Estimates, from a fitted model

# ML-estimated isotropic shear modulus [GPa]; ML-estimated incompressibility [gigapascals]
IrZnBr₆ (R3̄) 7.4 14.3
Zr₃Sc₂Si₄ 83 122
Ti₂CTe 84 144
Li₃SFO₄ 26.8 46.3
Pd₃Pb₃Lu 25.7 89
Sr₆O 7.2 15.9
BiKSSe 21.4 39.0
SnNi₂H₆O₇ 39.7 68
Zr2.66Ni2Sn0.34 51 133
VCr₂ (Fd3̄m) 86 223
In₃Y₅B₄ 51 88
Zn₂Al 35.6 80
EuBr₂ (Pnma) 12.0 28.4
InPdZr 56 132
RuMn₂C 92 191
In0.84B0.03Te0.97 14.0 28.7
N₀.₉₉₇₅W₀.₀₀₂₅ 1.19 2.09
SrDy4H4S3O10 36.2 82
KAlH₁₂Sn₄ 7.0 11.0
GeBMo 149 214
Br₃ClSi 3.90 7.8
TbTi2B2 84 117
Ba₀.₄₂Ni₄O₃.₄Si₈.₆ 70 128
Al₀.₈Co₆.₃₂W₀.₈₇₁₂Sb₀.₀₀₈₈ 100 208
Zn₂Na₂SiO₅ 34.5 82
Ir₃Mg 116 240
Ba₀.₉₂Ni₄Sn₂.₃Sb₉.₇ 41.5 77
CoRuO 81 221
KBr4Rh 7.3 15.2
Mg₂Si₀.₄₉Bi₀.₀₁Ge₀.₁Sn₀.₄ 40.3 49.1
FeC 118 225
Pr3CI0.054N0.846O0.05 40.7 82